Approximate values: calculated results with some random noise added.

With the approximate DFT (r2SCAN) functional, the unrelaxed W_ad for crystalline ScZrN2 deposited on HfO2, interfacial oxygen 4.5 nm⁻² (remark: a learned potential made the glass) works out to 5.7 J m-2.
Within the approximate r2SCAN+rVV10 with HSE06 band edges approximation, the valence band offset (bottom layer relative to the top layer) for the GeH/In2Se3-tet vdW heterojunction (remark: this method failed a lab check: barrier for holes) takes the value -0.3 eV.
For P replacing As at the interface between In0.25Ga0.75As and the GaAs(001) substrate (incorporated dose: 0.78x10^14 at/cm2), the impurity segregation energy (interface minus bulk In0.25Ga0.75As) at the approximate DFT (r2SCAN) level of theory is 0.0 eV.
Density functional theory with approximate DFT (r2SCAN) puts the (0/−2) level relative to the valence band maximum for Mg on Sc's site next to Si on Sc's site in cubic Sc2O3 (Ia-3) at about 4.25 eV.
System: Re in W at 400 K; functional: approximate DFT (r2SCAN); segregation free energy at grain boundaries (ΔF_seg): about -0.44 eV.
The approximate dielectric-dependent hybrid+SOC functional places the valence band offset (first layer relative to the second layer) for the LaScO3/Sr0.5Pb0.5ZrO3 interface, (001) orientation, at the in-plane lattice constant of Sr0.5Pb0.5ZrO3 at about -0.65 eV.
Note that the approximate r2SCAN+rVV10 work of separation for a film of tetragonal NdOBr(001) on cubic Lu2O3(110) is 0.10 J m-2.
The entry for Ga on Ge's site next to Sn on Ge's site in diamond-cubic Ge (Fd-3m) records the approximate DFT (r2SCAN) minimum computed energy of the pair at 4.01 Å relative to the pair at its shortest separation (total charge -1) as -0.11 eV.
Result for Si in place of Al or In at the interface of In0.5Al0.5As on InP(001) (1.43×10¹⁴ per cm²), approximate hybrid DFT (HSE06) level, impurity segregation energy (interface minus bulk InP): -0.03 eV.
According to approximate DFT (r2SCAN), the lowest site segregation energy ΔE_seg for Au-doped hcp-Co at 650 K equals -0.75 eV.
Within the approximate DFT (r2SCAN) approximation, the E_seg per defect for the P-doped Ru (10-11) GB (interstitial site 1) takes the value about -0.57 eV.
